tetragonal SrMgPb2Al [I-4m2] | ML-r2SCAN meta-GGA | minimum unscreened plasma frequency: 2.95 eV
Ti<sub>2</sub>SiSbAsP [#156] | ML-r2SCAN meta-GGA | minimum unscreened plasma frequency: 1.89 eV
NbCoPt6 [Cmmm] | ML-r2SCAN meta-GGA | minimum unscreened plasma frequency: 3.24 eV
Zr<sub>2</sub>Mn<sub>5</sub>GeSi<sub>2</sub> [#127] | ML-r2SCAN meta-GGA | minimum unscreened plasma frequency: 1.73 eV
CuSc<sub>6</sub>N<sub>4</sub> [#139] | ML-r2SCAN meta-GGA | minimum unscreened plasma frequency: 1.22 eV
Zr7Co3Cu2Rh [P4/nmm] | ML-r2SCAN meta-GGA | minimum unscreened plasma frequency: 1.96 eV
Al<sub>4</sub>MnGa [#124] | ML-r2SCAN meta-GGA | minimum unscreened plasma frequency: 2.91 eV
LaCo<sub>3</sub>NiRh [#164] | ML-r2SCAN meta-GGA | minimum unscreened plasma frequency: 2.32 eV